Calculated results with some random noise added

α-Al2O3 (R-3c), complex of C on the O site and a Si_Al substitution by approximate HSE06 → pair binding energy for a Fermi level at mid-gap 1.65 eV
monoclinic HfO2, Lu on Hf's site next to W on Hf's site by approximate HSE06 → binding energy with the Fermi level at the host's own trapped hole's level 0.2 eV
Hf0.5Zr0.5O2 in hafnia's polar orthorhombic form, with Hf and Zr in alternate (001) planes, Si_Hf-Si_Hf complex by approximate HSE06 → binding energy (attraction positive) for Si_Hf(0) + Si_Hf(+1) → Si_Hf–Si_Hf(+1) 1.55 eV
ZrO2, +1 state of Li atom at an interstitial site, tetragonal by approximate r2SCAN (remark: The r2SCAN search in the smaller supercell gave a path whose top lies 1.9 eV above this path's highest saddle in that same cell; r2SCAN's barrier changed by +1.64 eV from the smaller supercell to the larger, so it may not be converged in the cell's size; With this defect the whole of the smaller supercell can distort from the tetragonal structure, and fall in r2SCAN by 0.6 eV) → hopping barrier for long-range diffusion (in all three dimensions) 2.49 eV
4H-SiC, complex of the Sc-on-Si substitution and O at a site normally held by C at nearest-neighbour separation by approximate HSE06 → 0/-1 level below the conduction band minimum 0.68 eV